| crystal | space group | theory | remark | result |
|---|---|---|---|---|
| Ti2MoO4(PO4)2 | No. 2 | ML-r2SCAN shifted to the HSE06 gap | - | predicted onset above band gap 0.093 eV |
| C18H11S3O2 | P1 | ML-r2SCAN+rVV10 shifted to the HSE06 gap | - | birefringence at long wavelengths 0.96 |
| NiPtIn | No. 216 | ML-r2SCAN | probably metallic, and in good metals electrons carry most of the heat | minimum lattice thermal conductivity 0.603 W/(m K) |
| In5Ag5Ir4 | No. 194 | ML-r2SCAN | - | interband ε2 (0.5 eV) 88 |
| Cs5Rb2UNiBr14 | Cm | ML-r2SCAN+U | - | hole density of states mass 8.3 m_e |
| Mn5AlSi7 | No. 35 | ML-r2SCAN | - | highest plasma frequency 1.84 eV |
| Bi2O2Te(112)/ZnSiN2(100), coincidence cell 4 | - | ML-r2SCAN+rVV10 | - | interface dipole -0.82 eV |
| Mg2ZnP2 | No. 156 | ML-r2SCAN | - | largest harvesting figure 6.66 GPa |